compound & space group & theory & rms electron group velocity at EF [×10⁵ m/s] \\
\hline
Y4BiSb2Te & P2/m & ML-r2SCAN+rVV10 & 7.74 \\